Estimates, from a fitted model

# ML-estimated volume per atom [Å³ per atom]; ML-estimated modulus of rigidity [GPa]
Pt21Al6Sb2: 15.25 78
Ga0.67Sb1.33Te0.3: 29.8 24.0
cesium tellurite (Cs2TeO3): 25.9 9.3
Co7As6O24 [P-1]: 11.65 44.3
NiSn0.7As0.3S: 16.85 46.0
SmMo16O44: 15.29 28.4
Cu2Sn9Au13: 19.83 22.7
CdIr: 16.36 61
SmOs3B2: 13.55 116
Yb3AlWO9: 11.47 85
In0.03Si0.97V4S8: 17.32 44.0
K3Mo4As4O22: 14.69 25.5
Br3CI: 33.3 4.80
TaVSi2O6: 11.47 74
Br8OPSb: 32.3 4.85
CaB4Ir6: 12.89 95